Estimates from a network trained on simulations for real and hypothetical materials (not calculations)

1. Mn₃Tl₁₀ (P6₃/mmc), (101̄3) slab: ML-r2SCAN surface energy 0.43 J/m²
2. Zr₃TiMo₈O₃₂ (C2), (110) slab: ML-r2SCAN surface energy 0.60 J/m²
3. ScTi₂O₂ (C2/m), (201) slab: ML-r2SCAN surface energy 1.51 J/m²
4. arsenic(II) sulfide (P2₁/c), (201̄) slab: ML-r²SCAN+rVV10 surface energy 0.17 J/m²
5. CaSbS₂F (P4/nmm), (001) slab: ML-r²SCAN+rVV10 surface energy 0.28 J/m²
6. Bi₂₄RhSb₇Se₄₈ (P1), (010) slab: ML-r²SCAN+rVV10 surface energy 0.36 J/m²
7. MgTi₂₃C₁₂N₁₂ (Pm), (001) slab: ML-r2SCAN surface energy 1.42 J/m²
8. CaZrTiN₃ (P3m1), (0001) slab: ML-r2SCAN surface energy 1.64 J/m²
9. Ca₆Fe (Cmcm), (111) slab: ML-r2SCAN surface energy 0.51 J/m²
10. CrRh₃O₆ (P2₁/c), (010) slab: ML-r²SCAN+U surface energy 1.90 J/m²
11. Cs₂Ag₂MgCl₆ (P2₁/m), (011) slab: ML-r²SCAN+rVV10 surface energy 0.30 J/m²
12. Ni₃Os₂RuS₁₂ (P2₁/c), (101̄) slab: ML-r²SCAN+rVV10 surface energy 1.09 J/m²
13. MnFeSi5 (P21/m), (30-1) surface: ML-r2SCAN surface energy 1.63 J/m²
14. CeYbS₃ (Cmcm), (010) slab: ML-r²SCAN+rVV10 surface energy 0.84 J/m²
15. Hf₂NbFe (P4/nmm), (101) slab: ML-r2SCAN surface energy 2.15 J/m²
16. Sr₃GdSb₃ (Cc), (311̄) slab: ML-r²SCAN+rVV10 surface energy 0.77 J/m²
17. YZrRe3Rh (P63mc), (11-20) surface: ML-r2SCAN surface energy 2.47 J/m²
18. Hf2Sc2C3 (C2/m), (31-1) surface: ML-r2SCAN surface energy 1.68 J/m²
19. SrC₃ (R3̄m), (0001) slab: ML-r2SCAN surface energy 0.32 J/m²
20. Hf₂MnCo₃Ga₂ (Pn3̄m), (211) slab: ML-r2SCAN surface energy 2.18 J/m²
21. CaGa3 (Pm-3m), (310) surface: ML-r2SCAN surface energy 0.64 J/m²
22. sodium thioantimonate(III) (P2₁3), (100) slab: ML-r2SCAN surface energy 0.30 J/m²
23. TaSi (Immm), (123) slab: ML-r2SCAN surface energy 2.10 J/m²
24. ScBe2C2 (Immm), (112) surface: ML-r2SCAN surface energy 1.50 J/m²